ML-r2SCAN with HSE06 band edges predicts that v_Rb in Rb6ZnSi3Hg2S12 (#7) (remark: further charges may be stable) has an E(0/1−) - E_VBM of 0.81 eV.
ML-r2SCAN with HSE06 band edges gives Al on Ga's site in GaAs (F-43m) (remark: further charges may be stable) an E(0/1−) - E_VBM of 1.75 eV.
ML-HSE06 predicts that Fe_Ge in FeGeS2 (#11) (remark: further charges may be stable) has an E(0/1−) - E_VBM of 1.09 eV.
ML-HSE06 gives Fe_Hg in Zn7Hg5S12 (#5) (remark: further charges may be stable) an E(0/1−) - E_VBM of 2.15 eV.
ML-DD-RSH-CAM predicts that a vanadium dopant on a palladium site in PdGeO4 (#12) (remark: further charges may be stable) has an E(0/1−) - E_VBM of 2.59 eV.
ML-HSE06 predicts that C_S in HfS2 (#154) (remark: further charges may be stable) has an E(0/1−) - E_VBM of 0.96 eV.
ML-HSE06 gives Pm_Ca in CaMgC2O6 (#148) (remark: further charges may be stable; 4f levels left out) an E(0/1−) - E_VBM of 5.73 eV.
ML-HSE06 gives P_Si in thortveitite-type Lu2Si2O7 (remark: further charges may be stable) an E(0/1−) - E_VBM of 5.63 eV.
ML-HSE06 gives interstitial P in Bi7LuP8 (F-43m) (remark: further charges may be stable) an E(0/1−) - E_VBM of 0.47 eV.
ML-HSE06 predicts that iron on the dysprosium site in trigonal Dy2O3 (P-3m1, no. 164) (remark: further charges may be stable; 4f levels left out) has an E(0/1−) - E_VBM of 2.55 eV.
ML-HSE06 gives I_Te in CaBaTe4 (#125) (remark: further charges may be stable) an E(0/1−) - E_VBM of 0.27 eV.
ML-HSE06 predicts that K_Ba in AuLaBaSeS2 (#63) (remark: further charges may be stable) has an E(0/1−) - E_VBM of 0.05 eV.
ML-HSE06 gives C_P in AlGa3P4 (#215) (remark: further charges may be stable) an E(0/1−) - E_VBM of 0.05 eV.
ML-HSE06 predicts that Sn_Te in Na2K2TeS (#99) (remark: further charges may be stable) has an E(0/1−) - E_VBM of 2.18 eV.
ML-HSE06 predicts that Mg_Sb in AgMgSbTe3 (#11) (remark: further charges may be stable) has an E(0/1−) - E_VBM of 0.00 eV.
ML-r2SCAN with HSE06 band edges predicts that Sn_As in Ca3Ge2As4 (#14) (remark: further charges may be stable) has an E(0/1−) - E_VBM of 0.49 eV.
ML-r2SCAN+rVV10 with HSE06 band edges predicts that Se vacancy in SiMoTe2Se2 (P-6m2) (remark: further charges may be stable) has an E(0/1−) - E_VBM of 0.68 eV.
ML-HSE06 gives N_P in IrP3 (#204) (remark: further charges may be stable) an E(0/1−) - E_VBM of 0.21 eV.
ML-DD-RSH-CAM gives interstitial O in Bi3B5O12 (Pmna) (remark: further charges may be stable) an E(0/1−) - E_VBM of 2.65 eV.
ML-r2SCAN with HSE06 band edges predicts that C_O in MgP2O6 (#15) (remark: further charges may be stable) has an E(0/1−) - E_VBM of 3.99 eV.
ML-r2SCAN+rVV10 with HSE06 band edges predicts that Mg_In in In2Sr3P4 (#58) (remark: further charges may be stable) has an E(0/1−) - E_VBM of 0.02 eV.
ML-r2SCAN with HSE06 band edges gives Li_Sr in Sr3BaF8 (#221) (remark: further charges may be stable) an E(0/1−) - E_VBM of 2.51 eV.
ML-DD-RSH-CAM predicts that Si_P in Al2PAs (#115) (remark: further charges may be stable) has an E(0/1−) - E_VBM of 0.63 eV.
ML-r2SCAN with HSE06 band edges gives Sb on Ac's site in Ac2O2(CN2) (Cm) (remark: further charges may be stable) an E(0/1−) - E_VBM of 3.75 eV.